# Values estimated by a neural network for materials that may not exist

ML-DFT-r2SCAN run on La2RuGa (P21/m) finished: daylight through a 10 nm film = 20.9 %